Surrogate-model predictions

| compound | space group | case | functional | remark | result |
|---|---|---|---|---|---|
| α-quartz SiO2 | - | vacancy of Si next to interstitial Cu | estimated HSE06 | - | complex binding energy for total charge 0 4.48 eV |
| β-Ga2O3 | C2/m | Be_Ga-Mo_Ga complex | estimated HSE06 | - | binding energy of the complex formed via Be_Ga(-1) + Mo_Ga(+3) → Be_Ga–Mo_Ga(+2) 1.4 eV |
| Y2O3 | - | Te on the O site paired with a O vacancy carrying total charge -2, bixbyite | surrogate HSE06 | - | migration barrier 3.19 eV |
| monoclinic HfO2 | - | Br_O-W_Hf pair | surrogate HSE06 | shallow levels aren't counted | -3/-4 level relative to the VBM 5.61 eV |
| α-Al2O3 | - | complex of the Al vacancy and a Cu atom at an interstitial site | estimated HSE06 | shallow levels aren't counted | charge transition level (+1/0) below the conduction band minimum 7.01 eV |
| bulk 2H-MoS2 | - | substitutional Si on the Mo site and the H_i defect on neighbouring sites | ML-estimated HSE06 | - | neutral binding energy 1.74 eV |
| 3C-SiC | F-43m | first-neighbour pair formed by C on the Si sublattice and an extra Cu atom between lattice sites | ML-predicted HSE06 | - | binding energy for all-neutral constituents 0.77 eV |
| zinc-blende InP | - | first-neighbour pair formed by P at a site normally held by In and C on the In sublattice | surrogate HSE06 | - | pair binding energy (C_In(+1) + P_In(+1) → C_In–P_In(+2)) 0.45 eV |
| Hf0.5Zr0.5O2 in hafnia's polar orthorhombic form, with Hf and Zr in alternate (001) planes | - | complex of N replacing an O atom and a Cr_i interstitial | estimated HSE06 | shallow levels aren't counted | ε(-2/-3) referenced to the valence band edge 5.37 eV |
| InGaZnO4 | P2/m | germanium atom occupying an indium site paired with an O_i interstitial, an ordered alloy | estimated HSE06 | - | energy released by the reaction Ge_In(+1) + O_i(0) → Ge_In–O_i(+1) 0.18 eV |
| ZnTe | - | interstitially diffusing Cr in the 0 charge state, zinc-blende | ML-predicted r2SCAN | - | kinetic barrier to long-range diffusion 0.59 eV |
| ZrO2 | P21/c | Al migration by the interstitial mechanism, monoclinic, charge +1 | ML-predicted r2SCAN | - | migration enthalpy 2.56 eV |
| wurtzite ZnO | - | diffusing P interstitials in charge state +1 | estimated HSE06 | - | hopping barrier for long-range diffusion 1.25 eV |
| wurtzite AlN | - | Ge-on-Al substitution paired with substitutional Se on the N site at nearest-neighbour distance | surrogate HSE06 | shallow levels aren't counted | energy of the 0/-1 transition above the valence band top 5.4 eV |
| SiGe, ordered as zinc blende (the real alloy is random) | - | nearest-neighbor pair of a Bi_Si substitution and arsenic in place of one silicon atom | ML-estimated HSE06 | - | binding energy (positive if they attract) (As_Si(+1) + Bi_Si(+1) → As_Si–Bi_Si(+2)) -0.24 eV |
| zinc-blende ZnSe | - | Sr_Zn–V_Zn complex in charge state -2 | ML-predicted r2SCAN | - | rate-limiting migration barrier 1.79 eV |
| wurtzite GaN | P63mc | O interstitial beside a Cu_i interstitial | ML-HSE06 | - | neutral-state association energy 1.4 eV |
| zinc-blende GaAs | F-43m | one Se atom in place of a host As atom next to Li at a site normally held by Ga | surrogate HSE06 | - | binding energy evaluated at mid-gap 1.08 eV |
| rhombohedral LaAlO3 | - | chlorine on the oxygen site next to a copper interstitial | surrogate HSE06 | - | complex binding energy for total charge +3 -0.07 eV |
| CaF2 | - | 0 state of the Si_Ca-V_Ca pair, fluorite-type | ML-HSE06 | - | activation energy for migration 2.07 eV |
| InGaAs2 | P-4m2 | interstitial Pt in charge state +2, ordered zinc-blende | ML-predicted r2SCAN | - | kinetic barrier to long-range diffusion 0.79 eV |
| diamond cubic Si | - | Ag at a site normally held by Si with B on the Si sublattice as its nearest neighbour | estimated HSE06 | - | binding energy (positive if they attract) (Ag_Si(+1) + B_Si(-1) + h⁺ → Ag_Si–B_Si(+1)) 0.73 eV |
| alpha-SnO | P4/nmm | nearest-neighbour pair of Si occupying one Sn site and one Cl atom in place of a host O atom | ML-estimated HSE06 | - | binding energy of the neutral pair 0.14 eV |
| rutile GeO2 | P42/mnm | complex formed by an O vacancy and vanadium in an interstitial position | estimated hybrid DFT (HSE06) | - | Eb (positive = bound) for V_O× + vanadium_i× -> (V_O-vanadium_i)× 1.77 eV |
| ZnS | F-43m | interstitial Te diffusion, zinc-blende, charge 0 | estimated HSE06 | - | migration energy 0.9 eV |
| HfSiO4 | I41/amd | 1NN complex of In on the Si sublattice with interstitial H | ML-estimated HSE06 | - | neutral binding energy 6.13 eV |
| Cu2O | Pn-3m | nearest-neighbor pair of a missing O atom and N at an O site | surrogate HSE06 | - | complex binding energy for total charge 0 0.08 eV |
| hexagonal La2O3 | - | Al at a La site next to a Li atom at an interstitial site | estimated HSE06 | - | binding energy in the neutral charge state 0.81 eV |